Machine-learning estimates for possibly hypothetical materials (not first-principles results):

We ran ML-r2SCAN meta-GGA on YRu4Ge2 in P42/mnm and found that its spectral position of the reflectivity minimum is 543 nm.